Sb(01-12)/monolayer phosphorene junction | ML-r2SCAN+rVV10 | unrelaxed work of separation: 0.40 J/m²
TlPbZrTaO6 (Pmn2_1, No. 31) | ML-r2SCAN meta-GGA | shear modulus: 65 GPa
ErCu3S3 (R-3, No. 148), neutral point defect V_{Er}, at the Er-rich extreme | ML-r2SCAN meta-GGA | defect formation energy: 6.27 eV
CsRb2PtO4 (Immm, No. 71), (013) facet | ML-r2SCAN meta-GGA | ionization potential: 2.91 eV
CoGa3 in contact with AlGaN2(0001) | ML-r2SCAN with HSE06 band edges (remark: this method failed a lab check) | electron barrier: 1.72 eV
Mg(0001)/monolayer MoSSe (S side down) junction | ML-r2SCAN+rVV10 | unrelaxed work of separation: 0.70 J/m²
Sc2MgHf2 (P-3m1, No. 164) | ML-r2SCAN meta-GGA | mean linear thermal expansion at 300 K: 9.6 ppm/K
LaPO4(010) (monazite structure)–CoAl(110) interface | ML-r2SCAN+rVV10 (remark: this method failed a lab check) | work of separation: 0.60 J/m²
MoNI3 homobilayer | ML-r2SCAN+rVV10 (remark: this method failed a lab check) | work of separation: 0.216 J/m²
In2NpBr2Cl4 (C2/m, No. 12) | ML-r2SCAN+rVV10 | mean electron mass: 18.3 electron masses
In5GaO (P4/mmm, No. 123) | ML-DFT (PBEsol) | shear modulus: 9.9 GPa
Lu3Pd2B9 (Immm, No. 71), (100) facet | ML-r2SCAN meta-GGA | surface energy: 2.27 J/m²
Ti3Fe3OsSb2 (R3m, No. 160) | ML-r2SCAN meta-GGA | predicted band gap: 0.61 eV
Be3CdHg4Se8 (P1, No. 1), point defect Hg_{i} | ML-HSE06 hybrid DFT (remark: further charges may be stable) | transition level above valence band (+1/0): 1.41 eV
Tl2In17 (R-3m, No. 166) | ML-r2SCAN meta-GGA | mean linear thermal expansion at 300 K: 23.6 ppm/K
Ag2CdGeTe4 (I-4), temperature: 300 | ML-r2SCAN meta-GGA | mean lattice thermal conductivity with one isotope of each element at 300 K by the Boltzmann equation in r2SCAN: 0.92 W/(m K)